Machine-learning estimates for possibly hypothetical materials (not calculations)

With ML-DFT (r2SCAN), we obtain for the crystalline CaTiN2–a-HfO2 interface (remark: a learned potential made the glass) a rigid work of separation of 2.55 J/m².
With ML-DFT (r2SCAN), we obtain for largely disordered Sr3Ag on amorphous ZrO2 (remark: a learned potential made the glass) a rigid work of separation of 3.24 J/m².
Calculations on the crystalline Ca3Rh–a-Al2O3 interface, with 7 interfacial O atoms per nm² with ML-DFT (r2SCAN) (remark: a learned potential made the glass) yield a rigid work of separation of 2.43 J/m².
With ML-DFT (r2SCAN), we obtain for the W3Sc–a-HfO2 interface, with 7 interfacial O atoms per nm² (remark: a learned potential made the glass) a rigid work of separation of 3.51 J/m².
With ML-DFT (r2SCAN), we obtain for Fe3Pd on amorphous HfSiO4 with 2 O/nm² between them (remark: a learned potential made the glass) a rigid work of separation of 1.28 J/m².
Calculations on the C3Si–a-Al2O3 interface with ML-DFT (r2SCAN) (remark: a learned potential made the glass) yield a rigid work of separation of 1.73 J/m².
Calculations on the GaRu–a-ZrO2 interface with ML-DFT (r2SCAN) (remark: a learned potential made the glass) yield a rigid work of separation of 1.13 J/m².
With ML-DFT (r2SCAN), we obtain for the Ca3Zn–a-ZrO2 interface (remark: a learned potential made the glass) a rigid work of separation of 3.35 J/m².
With ML-DFT (r2SCAN), we obtain for the crystalline VWC2–a-Al2O3 interface (remark: a learned potential made the glass) a rigid work of separation of 0.92 J/m².
With ML-DFT (r2SCAN), we obtain for Nb3Ir on amorphous HfO2 (remark: a learned potential made the glass) a rigid work of separation of 3.10 J/m².
With ML-DFT (r2SCAN), we obtain for crystalline Ni3Al on amorphous Al2O3 (remark: a learned potential made the glass) a rigid work of separation of 1.51 J/m².
Calculations on crystalline MoNbN2 on amorphous ZrO2 with 2 O/nm² between them with ML-DFT (r2SCAN) (remark: a learned potential made the glass) yield a rigid work of separation of 3.71 J/m².
Calculations on the TlV–a-Al2O3 interface with ML-DFT (r2SCAN) (remark: a learned potential made the glass) yield a rigid work of separation of 0.40 J/m².
With ML-DFT (r2SCAN), we obtain for the HfTl–a-HfO2 interface (remark: a learned potential made the glass) a rigid work of separation of 1.70 J/m².
With ML-DFT (r2SCAN), we obtain for the crystalline Ir–a-HfSiO4 interface (remark: a learned potential made the glass) a rigid work of separation of 0.74 J/m².
With ML-DFT (r2SCAN), we obtain for the ScCr–a-ZrO2 interface (remark: a learned potential made the glass) a rigid work of separation of 4.38 J/m².
Calculations on Re3La on amorphous SiO2 with ML-DFT (r2SCAN) (remark: a learned potential made the glass) yield a rigid work of separation of 2.02 J/m².
Calculations on crystalline HfW on amorphous HfO2 with 2 O/nm² between them with ML-DFT (r2SCAN) (remark: a learned potential made the glass) yield a rigid work of separation of 3.69 J/m².
Calculations on the Ca3Au–a-Al2O3 interface with ML-DFT (r2SCAN) (remark: a learned potential made the glass) yield a rigid work of separation of 2.49 J/m².
Calculations on the Ga3Zr–a-ZrO2 interface with ML-DFT (r2SCAN) (remark: a learned potential made the glass) yield a rigid work of separation of 1.28 J/m².
With ML-DFT (r2SCAN), we obtain for the crystalline TaN–a-SiO2 interface (remark: a learned potential made the glass) a rigid work of separation of 0.58 J/m².
With ML-DFT (r2SCAN), we obtain for the largely disordered La–a-HfSiO4 interface, with 7 interfacial O atoms per nm² (remark: a learned potential made the glass) a rigid work of separation of 2.92 J/m².
Calculations on the IrSn–a-HfSiO4 interface, with 2 interfacial O atoms per nm² with ML-DFT (r2SCAN) (remark: a learned potential made the glass) yield a rigid work of separation of 0.94 J/m².
With ML-DFT (r2SCAN), we obtain for PdCa on amorphous ZrO2 (remark: a learned potential made the glass) a rigid work of separation of 2.57 J/m².